Estimates, from a fitted model

For each compound: ML-estimated thermal conductivity [W/m·K]; ML-estimated bulk modulus K [GPa]
Ca4ErAl3O10, 2.14, 122
Tb1.7Dy0.3O3, 4.58, 150
LiSiO3, 5.4, 69
MgSnP2, 7.8, 63
Zn0.84Be0.008Hg0.032Mg0.12Se, 2.53, 62
MgY2S4, 3.39, 70
AgTi1.7Co0.3S4, 0.83, 83
Yb3Al5S12, 2.03, 64